Estimates for ideal, clean interfaces

Calculations on magnesium chloride (0001) covered by copper gallium sulfide (110) with estimated r2SCAN+rVV10 yield a W<sub>sep</sub> of 0.2 J/m².

With estimated r2SCAN+rVV10, we obtain for chromium(III) chloride (0001) covered by aluminum nitride (0001)A a W<sub>sep</sub> of 0.4 J/m².

Calculations on P-62m Pt2Ge(10-10) on Im-3m Ta(110) with estimated r2SCAN+rVV10 yield a W<sub>sep</sub> of 4.9 J/m².

Calculations on TiRe(100) covered by gold(110) with estimated r2SCAN+rVV10 yield a W<sub>sep</sub> of 3.9 J/m².

With estimated r2SCAN+rVV10, we obtain for lithium bromide (100) covered by OsAl<sub>2</sub>(001) a W<sub>sep</sub> of 0.3 J/m².

With estimated r2SCAN+rVV10, we obtain for platinum manganese (001) covered by LaNi<sub>2</sub>(100) a W<sub>sep</sub> of 3.3 J/m².

Calculations on RbLuS<sub>2</sub>(0001) covered by titanium silicon carbide (0001) with estimated r2SCAN+rVV10 (remark: this method failed a lab check: work of separation) yield a W<sub>sep</sub> of 0.6 J/m².

With estimated r2SCAN+rVV10, we obtain for β-Co(110) covered by hafnium digermanide (021) a W<sub>sep</sub> of 3.3 J/m².

With estimated r2SCAN+rVV10, we obtain for AlInN<sub>2</sub>(100) [wurtzite (11-20)] covered by Zr<sub>3</sub>Ge(100) (remark: this method failed a lab check: work of separation) a W<sub>sep</sub> of 3.8 J/m².

Calculations on InGaO<sub>3</sub>(10-12) covered by rubidium bromide (100) with estimated r2SCAN+rVV10 yield a W<sub>sep</sub> of 0.4 J/m².

Calculations on sodium hydride (100) covered by CuBS<sub>2</sub>(110) with estimated r2SCAN+rVV10 yield a W<sub>sep</sub> of 0.3 J/m².

Calculations on R-3c Ti2O3(11-20) on Immm V3B4(001) with estimated r2SCAN+rVV10 yield a W<sub>sep</sub> of 3.6 J/m².

Calculations on Fd-3m LuRh2(111) on P63/mmc NbSe2(0001) with estimated r2SCAN+rVV10 yield a W<sub>sep</sub> of 2.4 J/m².

With estimated r2SCAN+rVV10, we obtain for LaPt<sub>2</sub>(100) covered by potassium(100) a W<sub>sep</sub> of 1.2 J/m².

With estimated r2SCAN+rVV10, we obtain for P-3m1 Ta2C(0001) on R-3 MgPSe3(0001) (remark: this method failed a lab check: work of separation) a W<sub>sep</sub> of 2.8 J/m².

Calculations on rhombohedral alumina(0001) covered by actinium dihydride (111) with estimated r2SCAN+rVV10 (remark: this method failed a lab check: work of separation) yield a W<sub>sep</sub> of 1.5 J/m².

Calculations on P63/mmc Ti(0001) on P-62m TaN(10-10) with estimated r2SCAN+rVV10 yield a W<sub>sep</sub> of 6.5 J/m².

Calculations on sodium yttrium sulfide (0001) covered by magnesium antimonide (10-11) with estimated r2SCAN+rVV10 yield a W<sub>sep</sub> of 0.6 J/m².

Calculations on titanium disilicide (010) (C49 structure) covered by calcium(111) with estimated r2SCAN+rVV10 (remark: this method has passed no lab check, and failed one on pairs that react) yield a W<sub>sep</sub> of 2 J/m².

Calculations on R-3m PtCoO2(0001) on Fd-3m LaRh2(110) with estimated r2SCAN+rVV10 yield a W<sub>sep</sub> of 4.8 J/m².

Calculations on Fd-3m HfMo2(100) on P-31m SrSb2O6(10-12) with estimated r2SCAN+rVV10 (remark: this method failed a lab check: work of separation) yield a W<sub>sep</sub> of 4 J/m².

With estimated r2SCAN+rVV10, we obtain for nickel monosilicide (001) covered by PdCu<sub>3</sub>(110) a W<sub>sep</sub> of 3.5 J/m².

With estimated r2SCAN+rVV10, we obtain for Pm-3m LaSn3(100) on Fm-3m K2PtCl6(110) (remark: this method failed a lab check: work of separation) a W<sub>sep</sub> of 1.6 J/m².

With estimated r2SCAN+rVV10, we obtain for cadmium metaarsenate (10-10) covered by Ca<sub>3</sub>PN(100) a W<sub>sep</sub> of 2.4 J/m².